Estimates, from a fitted model

Columns: ML-estimated ε_0; ML-estimated bandgap [electron-volts]; ML-estimated ΔH_f [eV/atom]; ML-estimated melting temperature [K]
Ba0.88Ca0.12ZrO3, 53 4.91 -3.68 2706
H2SnO3, 11.1 4.49 -1.48 1077
Ba11Ni3Bi4Pt3O26, 18.7 1.96 -2.04 1706
GdHWO5, 14.5 4.13 -2.58 1354
RbTcS4, 7.8 1.69 -0.74 864
La2B4Pb4O13, 23.7 3.66 -2.43 1384
HoSnTaO6, 19.0 4.28 -3.02 2192
BaGe3HfO9, 9.3 5.16 -2.60 1845
PbReO4, 27.9 2.83 -1.55 1064
K6Ba2Zn2Si2S11, 9.0 3.69 -1.52 1275
DyTaTi2O8, 27.3 3.71 -3.41 1976
Sr3EuTa3O12, 29.4 3.49 -3.39 2075
PbTi0.33Sn0.67O3, 444 3.35 -1.91 1464
hexagonal CaO4PdSr (P63mc), 12.3 1.57 -2.19 1737
lead(IV) sulfide, 63 1.08 -0.36 1021
Dy2ZnO4, 12.7 4.51 -3.29 2142
ErZrTaSe6, 30.4 0.64 -1.37 1576
ScBi2SeS2I3, 28.1 1.27 -0.80 979
cubic Sr1.83Ca0.21Ta1.79O6.39 (Fd-3m), 36.2 4.28 -3.33 2035
Lu0.25Tb0.75FeO3, 25.1 1.92 -2.85 1939
Al0.94In0.06N, 9.5 5.33 -1.54 2469
BaPb(GeO3)3, 9.9 3.52 -1.96 1550
BaSiSO5, 8.1 7.00 -2.66 1370
EuTaTiH2O7, 34.7 3.10 -2.79 1455
Nd2TiZnO6, 29.8 3.43 -3.28 2000
Ba3Lu2B4O12, 10.7 5.68 -3.27 1756
SrTiGe3O9, 12.6 3.88 -2.45 1588
Al0.98Fe0.02HO2, 8.6 4.85 -2.56 1371
SrHf0.7Ti0.3O3, 48.2 3.79 -3.61 2610
Ca4ErAu3O10, 12.7 2.44 -2.16 1626
K3ScAs2O8, 10.2 5.25 -2.32 1490
strontium magnesium tantalate, 27.4 4.49 -3.34 2337